Estimates, from a fitted model

# ML-estimated band gap energy [electronvolts]; ML-estimated energy of formation [eV/atom]
CdH2: 3.41, 0.17
Co4Ni2TeO10: 2.12, -1.3
NiO0.89F0.11: 3.79, -1.3
NaZnBO3: 3.24, -2.3
NbBiS4: 1.10, -0.69
SiSe1.95S0.05: 1.88, -0.60
Rb2AgSbF6: 3.83, -2.4
Fe0.99Rh0.01Si2: 0.78, -0.34
Ba5CaCu3Se6S3: 1.47, -1.6
Sn0.83Pb0.17S: 1.09, -0.49
Mn5V2Te10: 0.40, -0.46
Ga2Ru0.94Ir0.06: 0.42, -0.42
Ga3AgGeS7: 2.89, -0.75
SrY2Se4: 2.38, -2.2
MnTa1.88Nb0.12V2O11: 1.97, -2.7
YAgSn0.5S4Si0.5: 2.41, -1.2
La4GaPS9: 2.53, -1.9
CLi2O2: 5.02, -1.8
Cd2GaAgSe4: 1.44, -0.60
Rb5Zn4H4C5NO17 (I-4m2): 4.99, -1.6
PrFO: 5.58, -4.2
Cs0.8Rb0.2I: 5.78, -1.8
As0.75P0.25 (Cmce, No. 64): 0.10, -0.01
K3PrBr6: 4.92, -2.1